Learned estimates of DFT results for materials that may not exist:

We ran ML-HSE on melt-quenched amorphous Ga-O-N (N/(N+O) = 0.28) (remark: a learned potential made the glass) and found that its estimated gap with tail states is 3.17 eV.

We ran ML-HSE on melt-quenched amorphous Ge–Si–As–Te (15 at.% Ge, 10 at.% Si, 28 at.% As and 47 at.% Te) (remark: a learned potential made the glass) and found that its estimated gap without tail states is 1.45 eV.

When melt-quenched amorphous As–Se (57 at.% As and 43 at.% Se) is calculated with ML-r2SCAN+D3 (remark: a learned potential made the glass), the estimated gap without tail states is 1.55 eV.

We ran ML-r²SCAN on melt-quenched amorphous Si-Mg-Sr-O-N (cation ratio Si:Mg:Sr = 53:26:21, N/(N+O) = 0.21) (remark: a learned potential made the glass) and found that its estimated gap with tail states is 3.40 eV.

When melt-quenched amorphous Ge–Si–Te–S (44 at.% Ge, 13 at.% Si, 34 at.% Te and 9 at.% S) is calculated with ML-r2SCAN+D3 (remark: a learned potential made the glass), the estimated gap without tail states is 1.14 eV.

We ran ML-r²SCAN on melt-quenched amorphous SiScO$_{x}$ (Si:Sc = 93:7) (remark: a learned potential made the glass) and found that its estimated gap with tail states is 4.99 eV.

We ran ML-HSE on melt-quenched amorphous Y-Al-Si-O-N (cation ratio Y:Al:Si = 43:30:27, N/(N+O) = 0.12) (remark: a learned potential made the glass) and found that its estimated gap with tail states is 4.65 eV.

When melt-quenched amorphous Si-Al-O-N (cation ratio Si:Al = 94:6, N/(N+O) = 0.21) is calculated with ML-HSE (remark: a learned potential made the glass), the estimated gap with tail states is 5.01 eV.

We ran ML-r2SCAN+D3 on melt-quenched amorphous Ge–As–Se–S (13 at.% Ge, 22 at.% As, 7 at.% Se and 58 at.% S) (remark: a learned potential made the glass) and found that its estimated gap without tail states is 2.23 eV.

When melt-quenched amorphous Mg–As–Te–Se (8 at.% Mg, 4 at.% As, 60 at.% Te and 28 at.% Se) is calculated with ML-HSE (remark: a learned potential made the glass), the estimated gap without tail states is 1.39 eV.

When melt-quenched amorphous AlLaYO$_{x}$ (Al:La:Y = 57:25:18) is calculated with ML-HSE (remark: a learned potential made the glass), the estimated gap with tail states is 5.24 eV.

When melt-quenched amorphous Si$_{0.52}$Sc$_{0.29}$Ti$_{0.13}$Ta$_{0.06}$O$_{x}$ is calculated with ML-r²SCAN (remark: a learned potential made the glass), the estimated gap with tail states is 3.38 eV.